# Estimates from a network trained on simulations for possibly hypothetical materials (not simulated directly)

Pd(111) bonded to TaC(001) (rock salt type) | ML-r2SCAN+rVV10 (remark: this method failed a lab check) | work of separation 3.3 J m⁻²
Pd(001) bonded to TiO2(101) (anatase structure) | ML-r2SCAN+rVV10 (remark: this method failed a lab check) | work of separation 1.1 J m⁻²
Pd(001) bonded to TaN-terminated Ta2N(10−11) (ε-Fe2N type) | ML-r2SCAN+rVV10 (remark: this method failed a lab check) | work of separation 3.7 J m⁻²
Cu(001) bonded to SiO2(001) (α-cristobalite structure) | ML-r2SCAN+rVV10 (remark: this method failed a lab check) | work of separation 1.7 J m⁻²
Al3Sc(111) bonded to LiAlO2(100) (γ-LiAlO2 type) | ML-r2SCAN+rVV10 (remark: this method failed a lab check) | work of separation 0.5 J m⁻²
CuAu(101) on PtCoO2(11−20) (delafossite structure) | ML-r2SCAN+rVV10 (remark: this method failed a lab check) | work of separation 2.0 J m⁻²
Cu(001) bonded to Sc2O3(110) (bixbyite type) | ML-r2SCAN+rVV10 (remark: this method failed a lab check) | work of separation 1.1 J m⁻²
Ba(110) bonded to Li3PO4(010) (lithiophosphate type) | ML-r2SCAN+rVV10 (remark: this method failed a lab check) | work of separation 0.4 J m⁻²